orthorhombic IrIn4Ga2 [Cmmm] was studied in ML-r2SCAN, where its formation energy equals -0.11 eV atom⁻¹.

Within ML-r2SCAN+rVV10, triclinic La2Al5As2Se7 [P-1] is found to have a bulk elastic modulus of 43.5 GPa.

the PtSn/InAlP2(001) interface was studied in ML-r2SCAN, where its specific interfacial energy equals 0.79 J m⁻².

W_Ge in tetragonal MgCdGe2As4 [I-4] was studied in ML-HSE06 (remark: further charges may be stable), where its acceptor ionization energy (0/−1) equals 1.06 eV.

A (10-17)-oriented surface of rhombohedral Ba6La3Ti5NbO25 [R-3m] was studied in an ML model of the study of adsorption in HSE06+D4 (starting from r2SCAN's structures), where its HSE06+D4 adsorption energy of hydrogen equals -2.08 eV.

orthorhombic Ba3Pd2Ga2 [Immm] was studied in ML-r2SCAN, where its shear elastic modulus equals 9.3 GPa.

Within ML-r2SCAN+rVV10, P91H9 glass (2.124 g/cm3) (remark: a learned potential made the glass) is found to have a formation energy relative to the pure elements of 0.18 eV atom⁻¹.

triclinic Ru3Al2Si3 [P-1] was studied in ML-r2SCAN, where its conduction-band effective mass equals 1.00 m₀.

orthorhombic LaRh2B2 [Fddd] was studied in ML-r2SCAN (remark: without LO-TO splitting), where its highest phonon wavenumber at q = 0 (without LO–TO splitting) equals 713 cm^-1.

V_Hf[0] in hexagonal Hf2InN [P6_3/mmc] (Hf-rich growth conditions) was studied in ML-r2SCAN, where its formation enthalpy equals 2.51 eV.

triclinic Nb2SiO7 [P-1] was studied in ML-r2SCAN+rVV10 and HSE06, where its optical dielectric constant equals 4.18.

Rb2CaH4(001) deposited on MgGeP2(001) was studied in ML-r2SCAN+rVV10 with HSE06 band edges, where its hole barrier from Rb2CaH4 into MgGeP2 equals -1.22 eV.

rhombohedral Ho3GdO6 [R-3] was studied in ML-r2SCAN, where its optical dielectric constant equals 3.81.

monoclinic K2Y2UTe6 [C2/m] was studied in ML-HSE06, where its predicted bandgap equals 1.95 eV.

Within ML-r2SCAN+rVV10, a two-layer Mn2Ga2S5 slab (remark: this method failed a lab check) is found to have an interfacial work of separation of 0.273 J m⁻².

Within ML-r2SCAN+rVV10 with HSE06 band edges, TaB2(10-11)/cubic PbTiO3(100) (remark: this method failed a lab check) is found to have an electron barrier height of 0.30 eV.

glassy Na47Ni43Si10 was studied in ML-r2SCAN (remark: a learned potential made the glass; the modulus is about 15% above a fully relaxed glass's), where its Young's modulus equals 34.8 GPa.

Within ML-r2SCAN+rVV10 with HSE06 band edges, Cmcm FeAl6(100) on F-43m AlP(110) (remark: this method failed a lab check) is found to have an electron barrier height of 0.69 eV.

Li on Mg's site in Mg2GeS4 [Pnma] was studied in ML-HSE06 (remark: further charges may be stable), where its acceptor ionization energy (0/−1) equals 0.52 eV.

Within ML-HSE06, a (1 1 0)-oriented surface of orthorhombic scandium oxide (Sc2O3) [Cmc2_1] (from the bulk band edges) is found to have an E_vac − E_VBM of 6.82 eV.

Al on Mg's site in Cu2MgCr4S8 [R-3m] was studied in ML-DD-RSH-CAM (remark: further charges may be stable), where its trap level Et − Ev (+1/0) equals 1.86 eV.

Within ML-r2SCAN, a (10-17)-oriented surface of rhombohedral Sc2Zr7Mg10 [R-3m] is found to have a WF of 3.63 eV.

TaC(100)/RuP2(001) was studied in ML-r2SCAN+rVV10 with HSE06 band edges (remark: this method failed a lab check), where its electron barrier height equals 0.54 eV.

Within ML-r2SCAN, Tc3Zr on amorphous SiO2 (remark: a learned potential made the glass; this method failed a lab check) is found to have a gate electrode EWF of 3.92 eV.

Within ML-r2SCAN, Nb2MnAl [Fm-3m] is found to have a bulk elastic modulus of 168 GPa.

Within ML-r2SCAN, trigonal yttrium oxyselenide (Y2O2Se) [P-3m1] (300 K) is found to have a phonon thermal conductivity of the isotopically pure crystal of 16.0 W m⁻¹ K⁻¹.

Ce_Ga in trigonal Ag2GaAlO4 [P-3m1] was studied in ML-r2SCAN with HSE06 band edges (remark: further charges may be stable), where its trap level Et − Ev (+1/0) equals 1.98 eV.

Within ML-r2SCAN+U and HSE06, orthorhombic SrLa2CoO6 [Cmcm] is found to have an optical dielectric constant of 5.05.

trigonal Sr2(CN2)F2 [P-3] was studied in ML-r2SCAN+rVV10, where its effective hole mass equals 7.9 m₀.

Within ML-r2SCAN, orthorhombic CaGd2BeO5 [Pna2_1] is found to have a shear elastic modulus of 78 GPa.

Al0.54Y0.34Sr0.12O0.576N0.576 glass was studied in ML-r2SCAN+rVV10 (remark: a learned potential made the glass), where its formation energy relative to the pure elements equals -2.42 eV atom⁻¹.

tetragonal TlInF2 [P4/mmm] was studied in ML-HSE06 with spin-orbit coupling where it matters, averaged at 300 K, where its average hole effective mass (HSE06) equals 0.56 m₀.